Neural-network predictions for real and hypothetical materials (not calculations):

| formula | space group | method | result |
|---|---|---|---|
| Cs3MnF7 | P4/mbm | ML-r2SCAN+U and HSE06 | electronic contribution to the dielectric constant 2.4 |
| triclinic Na2NiTeS | P-1 | ML-r2SCAN | r2SCAN-calculated ε_inf 7.3 |
| triclinic Ba3Al3N5 | P-1 | ML-HSE06 | electronic contribution to the dielectric constant 5.3 |
| hexagonal Mg6Ga13As17 | P63mc | ML-HSEsol | electronic contribution to the dielectric constant 10 |